Properties predicted by machine learning for real and hypothetical materials (not first-principles results).

| Crystal | Method | Remark | Effective work function [eV] |
|---|---|---|---|
| TcPt in contact with HfO2 | ML-r2SCAN | a learned potential made the glass; this method failed a lab check | 4.60 |
| crystalline Ag3Ni on amorphous ZrO2 with 7 O/nm² between them | ML-r2SCAN | a learned potential made the glass; this method failed a lab check | 5.79 |